compound, space group, theory, remark, estimated E_g [eV]
FeSnO3(OH), Pmc21, ML-HSE06, -, 3.41
Sr2MnF6, P21/c, ML-HSE06, -, 5.30
orthorhombic AgScOF4·H2O, "Pna21, orthorhombic", ML-HSE06, -, 3.86
rhombohedral Al3BC3, "R3c, rhombohedral", ML-HSE06 with spin-orbit coupling, -, 2.32
tetragonal CaAu2F8, "P4/mcc, tetragonal", ML-HSE06, -, 4.29
cubic Sr26CaO27, "Fm-3m, cubic", ML-HSE06, -, 4.85
Ca8Sc3Bi6IrO28, Fm-3, ML-HSE06, -, 0.86
trigonal TmCuW2O8, "P-3, trigonal", ML-HSE06, 4f levels left out, 2.79
LiSi2O3N, Pc, ML-G0W0 with spin-orbit coupling, -, 7.99
Ca2Sc4TeSeN4O8, P21/c, ML-HSE06, -, 3.02
hexagonal TiGe3N5, "P63/mmc, hexagonal", ML-HSE06, -, 0.30
hexagonal RbAgF2, "P63/mmc, hexagonal", ML-GW (G0W0 from HSE06), -, 5.75